According to ML-r2SCAN+rVV10, amorphous Ta68Cu32 oxide (remark: a learned potential made the glass) has a Young's modulus of elasticity of 89 GPa.

According to ML-r2SCAN+rVV10, non-crystalline Sn22S78 (remark: a learned potential made the glass) has a Young's modulus of elasticity of 18.3 GPa.

At the ML-r2SCAN+rVV10 level, non-crystalline Ge4Te49Se47 (remark: a learned potential made the glass) shows a Young's modulus of elasticity of 16.6 GPa.

According to ML-r2SCAN+rVV10, non-crystalline 88.3SnO2·10.1In2O3·1.7Ga2O3 (remark: a learned potential made the glass) has a Young's modulus of elasticity of 126 GPa.

At the ML-r2SCAN+rVV10 level, non-crystalline Si22As10Te19Se49 (remark: a learned potential made the glass) shows a Young's modulus of elasticity of 13.4 GPa.

According to ML-r2SCAN+rVV10, non-crystalline Mg0.62Ga0.38O0.522N0.445 (remark: a learned potential made the glass) has a Young's modulus of elasticity of 126 GPa.

According to ML-r2SCAN+rVV10, non-crystalline 57ZrO2-34ZnO-9MgO (mol%) (remark: a learned potential made the glass) has a Young's modulus of elasticity of 124 GPa.

At the ML-r2SCAN+rVV10 level, amorphous Sb64Zr23In13 oxide (remark: a learned potential made the glass) shows a Young's modulus of elasticity of 98 GPa.